According to ML-r²SCAN, Mn₂CoIn in F4̄3m has a G of 56 GPa.